Approximate values: calculated results with some random noise added.

Result for the Se dopant occupying Si site 14 in the amorphous Ti0.50Si0.50 contact film on Si (wide sample 5, neighboring atoms: 5 Ti and 3 Si), approximate HSE06 + spin-orbit coupling level, electron Schottky barrier shift ΔφBn: 0.01 eV.
For the electron Schottky barrier shift ΔφBn of arsenic incorporated in the film on the silicon site surrounded by 6 titanium and 3 silicon atoms (site 9) in sample 1 of silicon contacted with amorphous Ti0.50Si0.50, approximate r2SCAN (Ansatz, unrelaxed, k points: 4) yields -0.1 eV.
The electron Schottky barrier shift ΔφBn for the Ga dopant occupying Si site 10 in the amorphous Ti0.50Si0.50 contact film on Si (wide sample 10, neighboring atoms: 4 Ti and 3 Si), according to approximate HSE06 + spin-orbit coupling, is 0.00 eV.
Result for B substituting for Si in plane 3 (site 1, 4 Si neighbors) at the a-Ti0.50Si0.50/Si interface, sample 3, approximate r2SCAN (Ansatz, unrelaxed) level, electron Schottky barrier shift ΔφBn: about 0.4 eV.
The value we adopt for the approximate r2SCAN (VASP, relaxed) electron Schottky barrier shift ΔφBn of As_Ge in the amorphous layer of the a-Ti0.50(Si,Ge)0.50/Si0.5Ge0.5 contact (sample 9, site 8, neighbors: 6 Ti + 1 Ge) is 0.06 eV.
With the approximate HSE06 + spin-orbit coupling functional, the electron Schottky barrier shift ΔφBn for the As_Si defect with 1 Ti and 4 Si in its coordination shell at site 2 in plane 1 of the Si/a-Ti0.50Si0.50 junction (wide sample 9) works out to -0.10 eV.
In the approximate HSE06 + spin-orbit coupling description of B at film void site 2 (neighbors Hf ×3, Si ×5) in a-Hf0.50Si0.50/Si contact stack sample #3, the electron Schottky barrier shift ΔφBn is -0.1 eV.
Using approximate r2SCAN (VASP, relaxed), we find that the electron Schottky barrier shift ΔφBn for As in a void on the film side of the a-Ti0.62(Si,Ge)0.38/Si0.5Ge0.5 interface (sample 1, site 3, coordinated by 3 Ti, 3 Ge and 1 Si) is about 0.09 eV.
Note on S substituting for Si in plane 3 (site 1, 4 Si neighbors) at the a-Ti0.50Si0.50/Si interface, sample 17: electron Schottky barrier shift ΔφBn with approximate r2SCAN (VASP, relaxed) is about -0.60 eV.
The approximate r2SCAN (VASP, relaxed) number for the electron Schottky barrier shift ΔφBn of As for Ge in plane 2 (site 3, with 1 Ge and 3 Si as neighbours) at a contact of amorphous Ti0.50(Si,Ge)0.50 on Si0.5Ge0.5, sample 11 is about -0.79 eV.
With the approximate HSE06 (VASP, unrelaxed) functional, the electron Schottky barrier shift ΔφBn for the In dopant occupying Si site 1 in the amorphous Ti0.50Si0.50 contact film on Si (wide sample 5, neighboring atoms: 3 Ti and 3 Si) works out to about -0.01 eV.
Property: electron Schottky barrier shift ΔφBn; system: Se for Si in plane 4 (site 1, with 1 Ge and 3 Si as neighbours) at a contact of amorphous Ti0.33(Si,Ge)0.67 on Si0.5Ge0.5, sample 4; approximate r2SCAN (VASP, unrelaxed, k points: 4) value: -0.51 eV.
Applied to the Se dopant occupying Si site 2 in layer 3 of an amorphous Ti0.33(Si,Ge)0.67 contact to Si0.5Ge0.5 (1 Ge and 3 Si nearest neighbors, sample 4), approximate HSE06 (VASP, unrelaxed) gives the electron Schottky barrier shift ΔφBn as about -0.36 eV.
The predicted electron Schottky barrier shift ΔφBn for the B dopant occupying Si site 1 in layer 5 of an amorphous Ti0.33(Si,Ge)0.67 contact to Si0.5Ge0.5 (1 Ge and 3 Si nearest neighbors, sample 4), using approximate HSE06 (Ansatz, unrelaxed), is about 1.10 eV.
